Machine-learning estimates, not calculations

- P63/mmc TaS2(0001) on Fm-3m SrO(100): estimated r²SCAN+rVV10 (remark: this method failed a lab check: work of separation) work of separation (WoS) 0.66 J m-2
- Zr<sub>3</sub>O (10-11) [R-3c] on Sr (10-10) [P6<sub>3</sub>/mmc]: estimated r²SCAN+rVV10 work of separation (WoS) 1.53 J m-2
- ScB<sub>2</sub> (11-20) [P6/mmm] on YCuO<sub>2</sub> (10-10) [P6<sub>3</sub>/mmc]: estimated r²SCAN+rVV10 (remark: this method failed a lab check: work of separation) work of separation (WoS) 2.25 J m-2
- film of Ce (001) on Pb-terminated PbTiO<sub>3</sub> (100): estimated r²SCAN+rVV10 (remark: this method failed a lab check: a work of adhesion's change between two substrates) interfacial cleavage energy 1.51 J m-2